Estimated by a model fitted to DFT

According to ML-predicted r2SCAN+rVV10, I4/mcm Zr2Si(001) on P63/mmc LiO(10-12) (remark: this method failed a lab check: work of separation) has an ideal work of separation (W$_{sep}$) of 8.34 J m-2.

According to ML-predicted r2SCAN+rVV10, P-6m2 MoP(0001) on P4/nmm BaHI(001) (remark: this method failed a lab check: work of separation) has an ideal work of separation (W$_{sep}$) of 0.95 J m-2.

At the ML-predicted r2SCAN+rVV10 level, a W(110) (Im-3m)/MgB$_4$(100) (Pnma) stack (remark: this method failed a lab check: work of separation) shows an ideal work of separation (W$_{sep}$) of 3.14 J m-2.

According to ML-predicted r2SCAN+rVV10, a MoSe$_2$(0001) (P6$_3$/mmc)/BaO(100) (Fm-3m) stack has an ideal work of separation (W$_{sep}$) of 0.41 J m-2.